Values estimated by a neural network (not simulated directly)

At the ML-r²SCAN with HSE06 band edges level, the H(i) defect in orthorhombic MgNb2O6 (magnesium niobate) [No. 60] (remark: further charges may be stable) shows an acceptor level (0/-) above Ev of 4.51 eV.
At the ML-r²SCAN with HSE06 band edges level, the Ag(Ca) defect in orthorhombic Ca2ZnO3 [No. 36] (remark: further charges may be stable) shows an acceptor level (0/-) above Ev of 1.76 eV.
At the ML-r²SCAN with HSE06 band edges level, the Li(Mg) defect in orthorhombic MgGa2O4 (magnesium gallate) [No. 74] (remark: further charges may be stable) shows an acceptor level (0/-) above Ev of 1.42 eV.
At the ML-r²SCAN with HSE06 band edges level, C on As's site in Sr2Hg2As3 [C2/m] (remark: further charges may be stable) shows an acceptor level (0/-) above Ev of 0.05 eV.
At the ML-r²SCAN with HSE06 band edges level, the C(N) defect in triclinic Sr5Mo2N7 [No. 2] (remark: further charges may be stable) shows an acceptor level (0/-) above Ev of 0.94 eV.
At the ML-DD-RSH-CAM level, the V(Se) defect in tetragonal Ag2InAlSe4 [No. 82] (remark: further charges may be stable) shows an acceptor level (0/-) above Ev of 1.91 eV.
At the ML-r²SCAN with HSE06 band edges level, the V(B) defect in rhombohedral Ag3BO3 (silver orthoborate) [No. 167] (remark: further charges may be stable) shows an acceptor level (0/-) above Ev of 1.44 eV.
At the ML-DD-RSH-CAM level, the V(O) defect in rhombohedral CaMg(CO3)2 (calcium magnesium carbonate) [No. 148] (remark: further charges may be stable) shows an acceptor level (0/-) above Ev of 8.19 eV.
At the ML-r²SCAN with HSE06 band edges level, Ca on Ga's site in Ca2GaVN4 [Pmn21] (remark: further charges may be stable) shows an acceptor level (0/-) above Ev of 0.60 eV.
At the ML-r²SCAN with HSE06 band edges level, the Ag(P) defect in monoclinic CdP4 (cadmium tetraphosphide) [No. 14] (remark: further charges may be stable) shows an acceptor level (0/-) above Ev of 0.18 eV.
At the ML-r²SCAN with HSE06 band edges level, N on O's site in BaNiO2 [Cmcm] (remark: further charges may be stable) shows an acceptor level (0/-) above Ev of 1.49 eV.
According to ML-r²SCAN with HSE06 band edges, the Nb(Hf) defect in monoclinic CuHf2O5 [No. 14] (remark: further charges may be stable) has an acceptor level (0/-) above Ev of 3.31 eV.
According to ML-HSE, Mg on Y's site in Y2(CN2)3 [R-3c] (remark: further charges may be stable) has an acceptor level (0/-) above Ev of 0.71 eV.
At the ML-DD-RSH-CAM level, P on S's site in CuCdGaS3 [Cm] (remark: further charges may be stable) shows an acceptor level (0/-) above Ev of 0.97 eV.
According to ML-HSE, the Pb(Y) defect in monoclinic Rb3YSc2Se6 [No. 12] (remark: further charges may be stable) has an acceptor level (0/-) above Ev of 0.67 eV.
According to ML-HSE, the C(Te) defect in monoclinic LiAlSeTe [No. 9] (remark: further charges may be stable) has an acceptor level (0/-) above Ev of 0.87 eV.
At the ML-r²SCAN with HSE06 band edges level, the C(As) defect in CdSb-type zinc monoarsenide (remark: further charges may be stable) shows an acceptor level (0/-) above Ev of 0.00 eV.
At the ML-HSE level, the C(N) defect in hexagonal Li9CoH2N4 [No. 176] (remark: further charges may be stable) shows an acceptor level (0/-) above Ev of 1.43 eV.
According to ML-HSE, the Se(i) defect in cubic K2Se (potassium selenide) [No. 225] (remark: further charges may be stable) has an acceptor level (0/-) above Ev of 2.33 eV.
At the ML-HSE level, F vacancy in NbSe2F2 [P-1] (remark: further charges may be stable) shows an acceptor level (0/-) above Ev of 1.23 eV.
At the ML-r²SCAN with HSE06 band edges level, O on S's site in AgPdSbS3 [P212121] (remark: further charges may be stable) shows an acceptor level (0/-) above Ev of 1.53 eV.
At the ML-r²SCAN with HSE06 band edges level, the N(O) defect in tetragonal La2O2Te (lanthanum oxytelluride) [No. 139] (remark: further charges may be stable) shows an acceptor level (0/-) above Ev of 0.07 eV.
At the ML-HSE level, the C(Sb) defect in triclinic SrSb2F12 [No. 2] (remark: further charges may be stable) shows an acceptor level (0/-) above Ev of 3.17 eV.
According to ML-r²SCAN with HSE06 band edges, the Mg(Ga) defect in tetragonal SrGaAlS4 [No. 125] (remark: further charges may be stable) has an acceptor level (0/-) above Ev of 0.91 eV.
At the ML-r²SCAN with HSE06 band edges level, Sb on Ge's site in Ag2CdGeS4 [I-4] (remark: further charges may be stable) shows an acceptor level (0/-) above Ev of 1.56 eV.
At the ML-r²SCAN+rVV10 with HSE06 band edges level, the Cu(Sr) defect in hexagonal Ba3Sr3Sb2N2 [No. 194] (remark: further charges may be stable) shows an acceptor level (0/-) above Ev of 0.16 eV.
According to ML-r²SCAN+rVV10 with HSE06 band edges, the V(Cd) defect in tetragonal AgKCdGeSe4 [No. 82] (remark: further charges may be stable) has an acceptor level (0/-) above Ev of 0.23 eV.
According to ML-r²SCAN with HSE06 band edges, the Li(Zn) defect in monoclinic CuZnGaSe3 [No. 8] (remark: further charges may be stable) has an acceptor level (0/-) above Ev of 0.08 eV.
At the ML-r²SCAN with HSE06 band edges level, the Ru(O) defect in monoclinic Sr5ZnO6 [No. 12] (remark: further charges may be stable) shows an acceptor level (0/-) above Ev of 3.01 eV.
According to ML-r²SCAN with HSE06 band edges, the N(O) defect in hexagonal Ga(IO3)3 (gallium iodate) [No. 173] (remark: further charges may be stable) has an acceptor level (0/-) above Ev of 2.14 eV.
According to ML-r²SCAN+rVV10 with HSE06 band edges, Mg on Al's site in Al2SbAs [I-42d] (remark: further charges may be stable) has an acceptor level (0/-) above Ev of 0.07 eV.
At the ML-HSE level, the N(Te) defect in tetragonal Zn16Ga14Te7S29 [No. 109] (remark: further charges may be stable) shows an acceptor level (0/-) above Ev of 0.44 eV.